{"compound": "La2NiB4O10", "space_group": "P21/c", "method": "ML-r²SCAN+U", "incompressibility [GPa]": 176}